Surrogate-model predictions

* cubic lutetium monosulfide (100) on top of cubic ruthenium aluminide (110): ML-estimated r²SCAN+rVV10 work of separation W_sep 2.49 J m-2
* C2/c Ta6S(10-1) on P63/mmc Ti2GaC(0001): ML-estimated r²SCAN+rVV10 work of separation W_sep 4.02 J m-2
* 1T-PdTe2(0001) on top of tetragonal tungsten disilicide (110): ML-estimated r²SCAN+rVV10 work of separation W_sep 1.46 J m-2
* tetragonal CoPt(001) on top of tetragonal Ta2Ni(110): ML-estimated r²SCAN+rVV10 work of separation W_sep 5.43 J m-2